Estimates for ideal, clean interfaces

We ran ML-estimated r²SCAN+rVV10 on the Au(100)/AgGaTe2(110) interface (remark: this method failed a lab check: work of separation) and found that its work of separation per unit area is 1.26 J m⁻².